ML estimates for real and hypothetical materials (not calculations).

When Hf<sub>2</sub>Nb<sub>2</sub>CuNi (No. 44) is calculated with ML-r2SCAN, the N(E<sub>F</sub>) is 0.9 per eV per atom.
We ran ML-r2SCAN+rVV10 on SrIn<sub>2</sub>As (No. 8) and found that its N(E<sub>F</sub>) is 0.25 per eV per atom.
When SrTiIr<sub>2</sub> (No. 123) is calculated with ML-r2SCAN, the N(E<sub>F</sub>) is 0.46 per eV per atom.
We ran ML-r2SCAN on Ti6C4Ga (Cmcm) and found that its N(E<sub>F</sub>) is 0.35 per eV per atom.